Estimates, from a fitted model

# ML-estimated electrical resistivity [microhm-centimetres]; ML-estimated highest zone-centre phonon frequency [cm^-1]; ML-estimated Debye temperature [K]; ML-estimated volume per atom [Å³ per atom]
Pd2Ni1.2O1.8 29 537 306 11.43
Sm3HoPAs3 80 259 296 24.7
LuNb 35 139 212 22.8
NaSr3S 44 168 178 40.5
HHfRh 41 882 272 11.97
SmRh5 33 258 331 16.84
DyCr2Ge2 130 273 322 17.41
Yb2Pt2Sn 30 181 192 21.0